{"compound": "hexagonal MoP (10-11)/B3 BeTe (110)", "method": "ML-r²SCAN+rVV10 with HSE06 band edges", "remark": "this method failed a lab check", "Φ_Bn [eV]": 1.41}
{"compound": "cubic Fe (110)/rhombohedral BaSiF6 (10-10)", "method": "ML-r²SCAN+rVV10 with HSE06 band edges", "remark": "this method failed a lab check", "Φ_Bn [eV]": 3.69}
{"compound": "I4/mmm TaNi2(001) on P42/mnm TiO2(101)", "method": "ML-r²SCAN+rVV10 with HSE06 band edges", "remark": "this method failed a lab check", "Φ_Bn [eV]": 0.64}
{"compound": "cubic SrTl (100)/rhombohedral Ba2NF (0001)", "method": "ML-r²SCAN+rVV10 with HSE06 band edges", "remark": "this method failed a lab check", "Φ_Bn [eV]": 0.98}
{"compound": "cubic CoGa (110)/orthorhombic Bi2SiO5 (100)", "method": "ML-r²SCAN+rVV10 with HSE06 band edges", "remark": "this method failed a lab check", "Φ_Bn [eV]": 1.11}
{"compound": "trigonal Sc2C (01-11)/trigonal CaZn2P2 (0001)", "method": "ML-r²SCAN+rVV10 with HSE06 band edges", "remark": "this method failed a lab check", "Φ_Bn [eV]": 0.62}
{"compound": "monoclinic TaSe3 (001)/tetragonal Sr2ZnN2 (110)", "method": "ML-r²SCAN+rVV10 with HSE06 band edges", "remark": "this method failed a lab check", "Φ_Bn [eV]": 0.83}
{"compound": "tetragonal MoO2 (101)/yellow TlI (001)", "method": "ML-r²SCAN+rVV10 with HSE06 band edges", "remark": "this method failed a lab check", "Φ_Bn [eV]": 0.32}
{"compound": "fcc Cu (100)/monoclinic Cu2SnS3 (010)", "method": "ML-r²SCAN+rVV10 with HSE06 band edges", "remark": "this method failed a lab check", "Φ_Bn [eV]": -0.07}
{"compound": "cubic FeCo (110)/trigonal GaPO4 (10-10), lattice match 2", "method": "ML-r²SCAN+rVV10 with HSE06 band edges", "remark": "this method failed a lab check", "Φ_Bn [eV]": 0.89}
{"compound": "cubic CoSi2 (111)/trigonal CaMg2Bi2 (10-11)", "method": "ML-r²SCAN+rVV10 with HSE06 band edges", "remark": "this method failed a lab check", "Φ_Bn [eV]": 0.75}
{"compound": "face-centered cubic Pt (110)/cubic Rb2O (110), lattice match 3", "method": "ML-r²SCAN+rVV10 with HSE06 band edges", "remark": "this method failed a lab check", "Φ_Bn [eV]": 1.24}